Estimates, from a fitted model

For each compound: ML-estimated band gap [electron-volts]; ML-estimated formation enthalpy [eV per atom]; ML-estimated Debye temperature [K]; ML-estimated elastic modulus E [GPa]
Ce3AgSiSe0.28S6.72, 2.3 -1.81 280 84
RbBaSmTe3, 2.2 -1.71 154 35.9
Sb0.8Al0.2, 0.35 -0.10 213 60
GeSc1.97Tl0.03Se4 [R-3m], 1.1 -1.37 260 74
ordered BI0.5Br0.5O, 4.7 -1.52 178 21.1
Lu0.65Ho0.35VO4, 3.7 -3.15 409 144
As3ClMn2, 1.2 -0.50 260 63
Cu2GeS4, 1.0 -0.37 289 61
Ag1.7Cu0.3MnSnSe4, 1.2 -0.43 177 39.2
Sm1.94Nd0.06O3, 4.9 -3.77 371 150
CuS6ScTa2 [P-31c], 0.71 -1.30 290 100
InSb0.95Bi0.05, 0.16 -0.14 202 53
Na3Mg(BO2)5, 4.5 -2.62 508 77
As2La8S15, 2.4 -2.02 284 77
K2MgO4Sn, 4.1 -2.20 411 101
Cs2ZrI6, 2.3 -1.47 107 15.9
ClSbSe [Pnma], 2.0 -0.56 165 28.7
Sr3Y3C2Cl3O8, 5.1 -3.03 343 81
O2PtS4Ta2, 1.0 -1.40 261 107
Bi2O9SeSr3, 2.8 -2.06 288 83
Al0.2Ga1.8Te3, 1.2 -0.56 195 42.8
Te2.92O0.08Ge, 0.69 -0.11 160 32.0
Zn0.46Mg0.54Te, 2.8 -0.83 206 43.5
GaSe3Sm, 1.8 -1.47 230 66